Surrogate-model predictions

| Formula | System | Theory | Result |
|---|---|---|---|
| wurtzite GaN | Zn replacing a Ga atom next to interstitial Na | ML-HSE06 | complex binding energy with E_F at mid-gap 0.71 eV |
| β-Ga2O3 | Cu on Ga's site next to interstitial H | ML-predicted HSE06 | binding energy, neutral complex from neutral partners 3.44 eV |
| polar orthorhombic HfO2 | Si on O's site next to Y on Hf's site | estimated HSE06 | binding energy (positive if they attract) (Si_O(-1) + Y_Hf(-1) → Si_O–Y_Hf(-2)) -0.08 eV |
| Hf0.5Zr0.5O2 in hafnia's polar orthorhombic form, with Hf and Zr in alternate (001) planes | oxygen in place of one zirconium atom paired with zinc substituting for hafnium | ML-predicted HSE06 | binding energy (positive if they attract) (O_Zr(0) + Zn_Hf(-2) → O_Zr–Zn_Hf(-2)) 0.61 eV |